# Surrogate-model predictions for possibly hypothetical materials (not simulated directly)

* Er$_{6}$PbBr$_{10}$ (P$\bar{1}$): ML-r²SCAN+rVV10 (remark: without LO-TO splitting) highest phonon wavenumber at q = 0 (without LO–TO splitting) 190 cm^-1
* LiSrCuO$_{2}$ (P$\bar{1}$): ML-r2SCAN effective mass of electrons 0.96 m0
* VPd6Te2 (I4mm): ML-r2SCAN G 33.7 GPa
* junction between Hg$_{0.1875}$Zn$_{0.8125}$S$_{0.125}$Te$_{0.875}$ and Mg$_{0.8125}$Zn$_{0.1875}$Se, strained to GaSb (001): ML-HSE06 with spin–orbit coupling (remark: this method failed a lab check) E$_{v}$(Hg$_{0.1875}$Zn$_{0.8125}$S$_{0.125}$Te$_{0.875}$) - E$_{v}$(Zn$_{0.1875}$Mg$_{0.8125}$Se) 1.42 eV
* K$_{2}$Rb$_{2}$Mn$_{3}$I$_{5}$Cl$_{5}$ (I4/mmm): ML-HSE06 predicted electronic band gap 4.27 eV
* ordered W$_{0.25}$Mo$_{0.75}$Se$_{2}$ (P$\bar{6}$m2), vacant selenium site, optimal growth conditions for forming the defect: ML-r²SCAN+rVV10 with HSE06 band edges (remark: further charges may be stable) E$_{form}$ (E$_{F}$ at midgap) 2.05 eV
* Sr$_{2}$Sb$_{2}$O$_{7}$ (strontium pyroantimonate) (Cmcm), Sr–Sb antisite pair, charge: 0: ML-r2SCAN ΔE for site exchange of a nearby atom pair 4.84 eV
* 1L-GeS/Nb$_{2}$CS$_{2}$ interface: ML-r²SCAN+rVV10 work per unit area to rigidly separate the interface 0.35 J/m2
* Nb$_{3}$SICl$_{6}$ (P3m1): ML-r²SCAN+rVV10 effective mass of electrons 3.7 m0
* La$_{3}$RhPd$_{2}$ (P4/mmm): ML-r2SCAN ΔE$_{f}$ -0.76 eV/atom
* Sn₂K₂RbCl₇ (Imm2): ML-r²SCAN+rVV10 m$_{h}$ 0.33 m0
* hexagonal WC(10$\bar{1}$1)/hexagonal AlN(10$\bar{1}$0) interface: ML-r²SCAN+rVV10 with HSE06 band edges (remark: this method failed a lab check) E$_{c}$ − E$_{F}$ at the interface 2.57 eV
* LaCuHf$_{2}$N$_{4}$ (Cmcm), vanadium on the hafnium site: ML-HSE06 (remark: further charges may be stable) trap level E$_{t}$ − E$_{v}$ (0/+) 0.14 eV
* 1L-ZrSe$_{2}$/Au(110) interface: ML-r²SCAN+rVV10 work per unit area to rigidly separate the interface 0.82 J/m2
* MgSr$_{3}$O$_{8}$ (R$\bar{3}$m): ML-r²SCAN+rVV10 (remark: without LO-TO splitting) highest phonon wavenumber at q = 0 (without LO–TO splitting) 919 cm^-1
* La$_{4}$FeAl$_{3}$O$_{12}$ (P$\bar{1}$): ML-HSE06 ion-clamped dielectric constant 4.41
* Sr3Pt4In4 (Immm), (011) surface: ML-PBEsol specific surface energy 0.87 J/m2
* BiBTeO$_{6}$ (P312), boron antisite on the tellurium site, optimal growth conditions for forming the defect: ML-r²SCAN with HSE06 band edges (remark: further charges may be stable) E$_{form}$ (E$_{F}$ at midgap) 2.50 eV
* Sm2NiMnO6 (P21/c), interstitial Li: ML-HSE06 (remark: further charges may be stable; 4f levels left out) trap level E$_{t}$ − E$_{v}$ (0/+) 2.71 eV
* BaPdPtGe$_{2}$ (C2/m), Ba–Pd antisite pair, charge: 0: ML-r2SCAN ΔE for site exchange of a nearby atom pair 3.29 eV
* Sr-terminated orthorhombic perovskite-type SrZrO$_{3}$(101) with a CuZn(110) overlayer: ML-r²SCAN+rVV10 with HSE06 band edges E$_{c}$ − E$_{F}$ at the interface 1.91 eV
* amorphous 57ZrO$_{2}$–43ZnO (mol%): ML-r2SCAN (remark: a learned potential made the glass) DC dielectric constant 20.6
* 1L-HfS$_{2}$/As(01$\bar{1}$2) interface: ML-r²SCAN+rVV10 with HSE06 band edges (remark: this method failed a lab check) E$_{c}$ − E$_{F}$ at the interface 0.25 eV
* GeS (germanium(II) sulfide) (Pnma), phosphorus on the sulfur site, optimal growth conditions for forming the defect: ML-r²SCAN+rVV10 with HSE06 band edges (remark: further charges may be stable) E$_{form}$ (E$_{F}$ at midgap) 0.48 eV